1. InBS2 [#160]: ML-r2SCAN+rVV10 cohesive energy of the solid 4.22 eV per atom